Within ML-r2SCAN+U, BaSrGeF6 (P-31c) is found to have an elastic tensor component C44 of 19.0 GPa. Within ML-r2SCAN meta-GGA, orthorhombic Mn2IrPt (Cmmm) is found to have an elastic tensor component C12 of 152 GPa. Within ML-r2SCAN meta-GGA, tetragonal CsTlMgF4 (I4mm) is found to have an estimated direct band gap with SOC of 4.40 eV. Within ML-HSE06 hybrid DFT, a vacancy on the Zr sublattice in tetragonal CaMg5Zr5Zn2O18 (I4/mmm) (remark: further charges may be stable) is found to have a trap depth Ec − Et (-1/0) of 3.77 eV. Within ML-r2SCAN meta-GGA, MgNi2In (P4/mmm) is found to have a speed of sound (longitudinal) of 4.83 km/s. Within ML-r2SCAN meta-GGA, hexagonal CaLa5Ga3 (P6_3/mcm) is found to have a quasi-static Q_LSPR (−ε1/ε2) at 633 nm of 0.14. monoclinic La2Si2O7 (P2_1/m) was studied in ML-HSE06 hybrid DFT, where its atomic volume equals 14.4 Å³ per atom. CuBiO3 (Pmma) was studied in ML-r2SCAN+rVV10, where its effective hole mass for density of states calculations equals 3.33 m0. Within ML-HSE06 hybrid DFT, tetragonal Na2LiAg3Sb2Br16 (P4_2/mnm) is found to have an estimated direct band gap with SOC of 0.80 eV. monoclinic NiCoAlO4 (P2/m) (temperature: 300 K) was studied in ML-r2SCAN+U, where its four-phonon share of heat-carrying phonon scattering in per cent equals 2.43. tetragonal BaMg2NiAu (P4/mmm) was studied in ML-r2SCAN meta-GGA, where its real part of the dielectric function at 633 nm equals 1.4. cubic ZrAg2Zn (Fm-3m) was studied in ML-r2SCAN meta-GGA, where its interband contribution to ε2 at 3 eV equals 10.9. Within ML-r2SCAN meta-GGA, trigonal Sc4Cr4CoRu2Rh (P-3m1) is found to have a Young's modulus of elasticity of 141 GPa. Within ML-r2SCAN meta-GGA, monoclinic Be3Sc4N6 (P2) is found to have an atomic volume of 9.97 Å³ per atom. triclinic KGa3Ag2Cl8F4 (P-1) was studied in ML-r2SCAN+rVV10 shifted to the HSE06 gap, where its reciprocal dispersive power equals 46.7. trigonal Ca2(CN2)F2 (P-3m1) was studied in ML-r2SCAN+SOC, where its band gap Eg including spin-orbit coupling (r2SCAN) equals 4.60 eV.